Compound, Symmetry, Method, Maximum thickness-mode electromechanical coupling coefficient k_t² [%]
Be3Mn4Ge3O12Mo, P-43n, ML-r2SCAN+U and HSE06, 0.23
HgZnO2, Pmc21, ML-r2SCAN meta-GGA, 3.55
KYbSeSO8, Cmm2, ML-r2SCAN+U and HSE06, 1.43
Sr₂ZnSb₂, #36, ML-r2SCAN+rVV10 and r2SCAN, 15.97
ZnCu₂SnPS₅O, #4, ML-r2SCAN meta-GGA, 1.95
Ga₂MoO₆, #150, ML-r2SCAN meta-GGA, 0.26
Au₂CdTiS₄, #121, ML-r2SCAN meta-GGA, 0.86
Sr3ZrMoO7, I4mm, ML-r2SCAN+U and PBEsol+U, 1.22
Mg₄MnS₄Se, #82, ML-r2SCAN+rVV10 and HSE06, 1.67
Cs₃LaS₃, #198, ML-r2SCAN+rVV10 and r2SCAN, 0.39
Ca₁₃Mn₃Sn₂Te₁₂Se₆, #82, ML-r2SCAN+rVV10 and HSE06, 0.66
Si₂H₂CaO₄, #96, ML-r2SCAN+rVV10 and r2SCAN, 0.00
IrAlCr₄S₈, #216, ML-r2SCAN and HSE06, 0.09
CdZnS2, Pmn21, ML-r2SCAN meta-GGA, 1.11
Ba₄DyO(FeO₃)₃, #8, ML-r2SCAN meta-GGA, 1.03
AsO₂C, #19, ML-r2SCAN meta-GGA, 0.51